At the ML-HSE06+SOC level, the junction between Ge0.53125Si0.46875 and Ge0.8125Si0.1875, strained to Si0.75Ge0.25 (001) (remark: this method failed a lab check) shows an electron barrier from Si0.46875Ge0.53125 into Si0.1875Ge0.8125 of 0.11 eV. At the ML-r2SCAN with HSE06 band edges level, a Mg dopant on a Sn site (Mg(Sn)) in pyrochlore Lu2Sn2O7 (remark: further charges may be stable) shows a (0/1-) defect level above the top of the valence band of 0.90 eV. According to ML-r²SCAN, Tl2Pb2Ti2O7 (P-3m1, no. 164) has an effective hole mass of 1.81 mₑ. At the ML-r²SCAN level, the (10-10) face of Mo2CP (P6_3/mmc, no. 194) shows a work function φ of 4.79 eV. At the ML-r2SCAN+rVV10 with HSE06 band edges level, the cubic YNiSb(100)/monoclinic ZrO2(11-1) interface shows a hole barrier from YNiSb into ZrO2 of 4.22 eV. According to ML-r²SCAN, Li4BeN2 (P1) has a formation energy of -0.69 eV/atom. At the ML model of a dielectric-dependent hybrid+SOC level, the junction between β-Ga0.5Al1.5O3 and β-Al0.25In0.25Ga1.5O3, strained to β-Al0.5Ga1.5O3 (001) (remark: this method failed a lab check) shows a hole barrier from β-Al1.5Ga0.5O3 into β-Al0.25In0.25Ga1.5O3 of -0.33 eV. At the ML-r²SCAN level, a-Si0.75Y0.18Ge0.07Ox (remark: a learned potential made the glass) shows a static dielectric constant of 5.93. According to ML-r2SCAN+rVV10, C10H12N4O (P2/c, no. 13) has an effective hole mass of 6.2 mₑ. At the ML-r²SCAN level, the (111) surface of Ra6ZrO8 (Fm-3m) (from the bulk band edges) shows an IP of 2.10 eV. According to ML-r2SCAN+rVV10, a-In–Si–As (35 at.% In, 45 at.% Si and 20 at.% As) (remark: a learned potential made the glass) has an E_form of -0.03 eV/atom. At the ML-HSE06+SOC level, GaAs0.3125Sb0.6875/In0.75Al0.25As0.25P0.75 on InAs(001) (remark: this method failed a lab check) shows a hole barrier from GaAs0.3125Sb0.6875 into In0.75Al0.25As0.25P0.75 of 0.73 eV. According to ML-r2SCAN+rVV10 with HSE06 band edges, Ibam SiS2(010) on Fm-3m LaP(100) has a hole barrier from SiS2 into LaP of -3.03 eV. According to ML-r²SCAN, the (102) face of Ca4Mg3ZnHf8O24 (Pm, no. 6) has a surface energy γ of 1.42 J m-2. According to ML-r2SCAN+rVV10, InAcF6 (C2/m, no. 12) (at a temperature of 300 K) has a lattice thermal conductivity κ_pure of isotopically pure material of 2.42 W m⁻¹ K⁻¹. At the ML-r2SCAN+rVV10 with HSE06 band edges level, the tetragonal SnO2(100)/tetragonal CuBSe2(101) interface shows a hole barrier from SnO2 into CuBSe2 of -2.84 eV.